compound, symmetry, system, functional, remark, result
K3CoF6, R-3c, -, ML-r²SCAN+U, -, hole mass 48 m_e
cubic magnesium cadmium telluride MgCd7Te8, "F-43m, no. 216", Li on the Mg site (Li_Mg), ML-HSE06, further charges may be stable, transition level above valence band (0/-1) 0.07 eV
hexagonal magnesium telluride MgTe, "P6_3mc, no. 186", "Sb on the Te site (Sb_Te), in the growth environment that most promotes this defect", ML-r²SCAN+rVV10 with HSE06 band edges, further charges may be stable, formation energy with Fermi level in mid gap 0.80 eV
hexagonal barium silver arsenide BaAgAs, "P6_3/mmc, no. 194", "neutral Ag vacancy defect (Vac_Ag), Ag-rich limit", ML-r²SCAN+rVV10, -, defect formation energy 0.18 eV
"In0.125Ga0.875As0.25Sb0.75/aluminum arsenide, coherently strained to (001)-oriented InP", -, -, ML-HSE06 + spin-orbit coupling, this method failed a lab check, electron barrier from the first layer into the second 0.00 eV
hexagonal intermetallic Y3Mg3Ir2Ag, "P-62m, no. 189", -, ML-r²SCAN, -, predicted band gap 0.00 eV
molybdenum(110)/potassium magnesium fluoride (110), -, -, ML-r²SCAN+rVV10, this method failed a lab check, work of separation 0.77 J/m²
film of yttrium orthosilicate (10-1) on lithium nitride (10-10), -, -, ML-r²SCAN+rVV10 with HSE06 band edges, -, valence offset (film less substrate) -3.71 eV